A fitted model's guesses (not first-principles results).

ML-HSE06 run on orthorhombic BiInS3 (Ama2, orthorhombic) finished: high-frequency dielectric constant ε∞ = 7.78